Wherever a method is named below, the value is a machine-learned estimate of what it would give, not a calculation or measurement. Some random noise has been added.

Estimated relaxed interfacial work of separation for a layer of Cd (0001) on a substrate of MoSi2 (110) (molybdenum disilicide type) with 7.6e14 atoms/cm² of C sandwiched between them (remark: not checked against measurements) (ML-estimated r²SCAN): 1.2 J m-2.
According to ML-estimated r²SCAN+rVV10, the work of adhesion (energy per area to part the interface into relaxed surfaces, leaving the impurity where the energy is lower) for the W (110)/Co-ended CoSi (111) (FeSi type) stack with an amount of F equivalent to 0.86 ML between the layers (remark: this method has passed no lab check, and failed one on pairs that react) equals 0.6 J m-2.
The relaxed work of adhesion that ML-estimated r²SCAN+rVV10 assigns to the NiAl (110)/NiSi2 (110) (fluorite type) interface with 0.44 ML of O (remark: this method has passed no lab check, and failed one on pairs that react) is about 1.0 J m-2.
In this work, the film-substrate work of separation (including relaxation, with the impurity remaining on the surface where it is more stable) for Mo (110) deposited over 5.9e14 atoms/cm² of Cl on N-ended Ta2N (11-21) (ε-Fe2N type) (remark: not checked against measurements) at the ML-estimated r²SCAN level is 0.3 J m-2.
For N-ended TaN (10-12) (tungsten carbide structure) covered first with 14.0 O atoms per square nanometre and then with W (110) (remark: not checked against measurements), the relaxed work of separation (cost per unit area of detaching the film, with the impurity on the more favourable face) at the ML-estimated r²SCAN level of theory is 1.0 J m-2.
Checked the ML-estimated r²SCAN work of separation (relaxed, with the impurity staying on whichever surface gives the lower energy) for Sn (100) deposited over 10.3 S atoms per square nanometre on VC (110) (rock salt type) (remark: not checked against measurements) and got about 0.38 J m-2.
The relaxed separation work (lower of the values for leaving the impurity on the film or on the substrate) obtained with ML-estimated r²SCAN for an overlayer of Pd (001) on PtCoO2 (11-20) (delafossite type) with a sheet density of 4.6e14 F atoms per cm² at the buried interface (remark: not checked against measurements) is 1.4 J m-2.
The ML-estimated r²SCAN+rVV10 functional places the relaxed adhesion energy (work per area to split the interface, minimized over which surface keeps the impurity) for the Cd (0001)/ZrO2 (111) (baddeleyite structure) interface after the addition of Cl at 11.5 atoms per nm² (remark: this method failed a lab check: a work of adhesion's change between two substrates) at about 0.6 J m-2.
The ML-estimated r²SCAN functional places the interfacial work of separation for ReB2 (10-10) (rhenium diboride type) coated with Cd (0001), with Cl at an areal density of 7.4 nm^-2 at the boundary (remark: not checked against measurements) at 0.36 J m-2.
Method: ML-estimated r²SCAN; property: interfacial work of separation; structure: an overlayer of Ir (001) on VN (110) (rock salt type) with 11.3 atoms of C per square nanometre at the buried interface (remark: not checked against measurements); value: 2.4 J m-2.
The relaxed separation work (lower of the values for leaving the impurity on the film or on the substrate) obtained with ML-estimated r²SCAN for Sb (0001) on TaN-ended TaN (11-21) (ε-TaN structure) with Mn at 2.11 monolayer coverage between them (remark: not checked against measurements) is about 2.70 J m-2.
Question: For TiO2 (110) (rutile structure) covered first with 4.4 atoms/nm² of Ti and then with Ag (111) (remark: not checked against measurements), what is the work of separation after relaxation in ML-estimated r²SCAN? Answer: about 1.0 J m-2.
The ML-estimated r²SCAN+rVV10 relaxed separation work for Sn (100) on LaGaO3 (120) (orthorhombic perovskite type) with Al impurities at 2.7e14 cm⁻² between them (remark: this method failed a lab check: a work of adhesion's change between two substrates) is 0.8 J m-2.
Note on Sn (100) in contact with Si3N4 (0001) (β-silicon nitride structure) across an interface containing 1.25 ML of Zr (remark: not checked against measurements): relaxed work of separation (cost per unit area of detaching the film, with the impurity on the more favourable face) with ML-estimated r²SCAN is 2.6 J m-2.
ML-estimated r²SCAN+rVV10 predicts the separation energy per unit area (after relaxation, impurity kept on the side that minimizes the energy) for a film of Pd (001) on W-ended W2B (001) (CuAl2 type) with 4.9e14 Zr atoms per square centimetre at the interface (remark: this method has passed no lab check, and failed one on pairs that react) to be about 4.5 J m-2.
For the relaxed interfacial work of separation for Co (0001)/Pt-ended PtCoO2 (0001) (delafossite type) with C at a coverage of 1/3 ML between film and substrate (remark: this method has passed no lab check, and failed one on pairs that react), the ML-estimated r²SCAN+rVV10 value is 5.4 J m-2.
For the Mo (110)-on-TiN (110) (rock salt type) interface carrying 3.3 H atoms per square nanometre (remark: this method has passed no lab check, and failed one on pairs that react), we find the ML-estimated r²SCAN+rVV10 relaxed work of separation (impurity left on the energetically preferred surface) to be about 3.28 J m-2.
Note on Sn (100) in contact with MoSi-ended Mo3Si (001) (A15 type) across an interface containing 9.5 atoms/nm² of B (remark: this method has passed no lab check, and failed one on pairs that react): relaxed work of separation (impurity left on the energetically preferred surface) with ML-estimated r²SCAN+rVV10 is 1.0 J m-2.
